Predictions of a model fitted to DFT for known or invented materials

crystal  theory  remark  result
ZnCdSe (Zn fraction 0.5625)/AlGaSb (Al fraction 0.75) heterostructure on GaSb(001)  ML-HSE06 + spin-orbit coupling  this method failed a lab check  hole barrier from Zn<sub>0.5625</sub>Cd<sub>0.4375</sub>Se into Al<sub>0.75</sub>Ga<sub>0.25</sub>Sb -1.1 eV
Al<sub>0.0625</sub>Ga<sub>0.9375</sub>As<sub>0.5</sub>Sb<sub>0.5</sub>/SiGe (Ge fraction 0.90625) heterostructure on Si(001)  ML-HSE06 + spin-orbit coupling  this method failed a lab check  hole barrier from Al<sub>0.0625</sub>Ga<sub>0.9375</sub>As<sub>0.5</sub>Sb<sub>0.5</sub> into Si<sub>0.09375</sub>Ge<sub>0.90625</sub> 0.1 eV
GaAsSb (Sb fraction 0.5625)/In<sub>0.125</sub>Ga<sub>0.875</sub>As<sub>0.3125</sub>Sb<sub>0.6875</sub> heterostructure on InP(001)  ML-HSE06 + spin-orbit coupling  this method failed a lab check  hole barrier from GaAs<sub>0.4375</sub>Sb<sub>0.5625</sub> into In<sub>0.125</sub>Ga<sub>0.875</sub>As<sub>0.3125</sub>Sb<sub>0.6875</sub> -0.2 eV
In<sub>0.4375</sub>Ga<sub>0.5625</sub>As<sub>0.4375</sub>Sb<sub>0.5625</sub>/InGaSb (In fraction 0.0625) heterostructure on GaSb(001)  ML-HSE06 + spin-orbit coupling  this method failed a lab check  hole barrier from In<sub>0.4375</sub>Ga<sub>0.5625</sub>As<sub>0.4375</sub>Sb<sub>0.5625</sub> into In<sub>0.0625</sub>Ga<sub>0.9375</sub>Sb -0.2 eV
In0.0625Al0.3125Ga0.625N/Al0.8125Ga0.1875N on ZnO(0001)  ML-HSE06 + spin-orbit coupling  this method failed a lab check  hole barrier from In<sub>0.0625</sub>Al<sub>0.3125</sub>Ga<sub>0.625</sub>N into Al<sub>0.8125</sub>Ga<sub>0.1875</sub>N 0.2 eV
In0.5Al0.125Ga0.375As/Hg0.5Cd0.5S0.6875Se0.3125 on GaAs(110)  ML-HSE06 + spin-orbit coupling  this method failed a lab check  hole barrier from In<sub>0.5</sub>Al<sub>0.125</sub>Ga<sub>0.375</sub>As into Hg<sub>0.5</sub>Cd<sub>0.5</sub>S<sub>0.6875</sub>Se<sub>0.3125</sub> 0.7 eV
InP/AlGaAs (Al fraction 0.75) heterostructure on InP(001)  ML-HSE06 + spin-orbit coupling  this method failed a lab check  hole barrier from InP into Al<sub>0.75</sub>Ga<sub>0.25</sub>As -0.2 eV
In0.25Al0.75N/AlN on AlN(0001)  ML-HSE06 + spin-orbit coupling  this method failed a lab check  hole barrier from In<sub>0.25</sub>Al<sub>0.75</sub>N into AlN 0.7 eV
Ge/InAlP (In fraction 0.0625) heterostructure on GaAs(001)  ML-HSE06 + spin-orbit coupling  this method failed a lab check  hole barrier from Ge into In<sub>0.0625</sub>Al<sub>0.9375</sub>P 1.5 eV
In0.125Ga0.875As/InP on Cd0.0625Mg0.9375Se(110)  ML-HSE06 + spin-orbit coupling  this method failed a lab check  hole barrier from In<sub>0.125</sub>Ga<sub>0.875</sub>As into InP 0.5 eV
AlGaN (Al fraction 0.5625)/In<sub>0.1875</sub>Al<sub>0.6875</sub>Ga<sub>0.125</sub>N heterostructure on Al<sub>0.0625</sub>Ga<sub>0.9375</sub>N(0001)  ML-HSE06 + spin-orbit coupling  this method failed a lab check  hole barrier from Al<sub>0.5625</sub>Ga<sub>0.4375</sub>N into In<sub>0.1875</sub>Al<sub>0.6875</sub>Ga<sub>0.125</sub>N -0.1 eV
AlGaAs (Al fraction 0.25)/Cd<sub>0.6875</sub>Mg<sub>0.3125</sub>S<sub>0.75</sub>Te<sub>0.25</sub> heterostructure on InP(001)  ML-HSE06 + spin-orbit coupling  this method failed a lab check  hole barrier from Al<sub>0.25</sub>Ga<sub>0.75</sub>As into Cd<sub>0.6875</sub>Mg<sub>0.3125</sub>S<sub>0.75</sub>Te<sub>0.25</sub> 0.9 eV
Si<sub>0.84375</sub>Ge<sub>0.0625</sub>Sn<sub>0.09375</sub>/Si<sub>0.15625</sub>Ge<sub>0.8125</sub>Sn<sub>0.03125</sub> heterostructure on Si(001)  ML-HSE06 + spin-orbit coupling  this method failed a lab check  hole barrier from Si<sub>0.84375</sub>Ge<sub>0.0625</sub>Sn<sub>0.09375</sub> into Si<sub>0.15625</sub>Ge<sub>0.8125</sub>Sn<sub>0.03125</sub> -0.5 eV
In<sub>0.5</sub>Al<sub>0.125</sub>Ga<sub>0.375</sub>P/InGaP (In fraction 0.4375) heterostructure on GaAs(001)  ML-HSE06 + spin-orbit coupling  this method failed a lab check  hole barrier from In<sub>0.5</sub>Al<sub>0.125</sub>Ga<sub>0.375</sub>P into In<sub>0.4375</sub>Ga<sub>0.5625</sub>P -0.1 eV
InGaAs (In fraction 0.25)/GaP heterostructure on AlAs<sub>0.25</sub>P<sub>0.75</sub>(110)  ML-HSE06 + spin-orbit coupling  this method failed a lab check  hole barrier from In<sub>0.25</sub>Ga<sub>0.75</sub>As into GaP 0.8 eV
GaAs/AlGaSb (Al fraction 0.875) heterostructure on GaAs(001)  ML-HSE06 + spin-orbit coupling  this method failed a lab check  hole barrier from GaAs into Al<sub>0.875</sub>Ga<sub>0.125</sub>Sb -0.8 eV